According to ML-r2SCAN+rVV10 with HSE06 band edges, monolayer PtSe2 on Rh(110) (remark: this method failed a lab check) has a barrier height Φ_Bn of 1.09 eV.
According to ML-r2SCAN+rVV10 with HSE06 band edges, the VTe2/1L HfSe2 contact (remark: this method failed a lab check) has a barrier height Φ_Bn of 0.27 eV.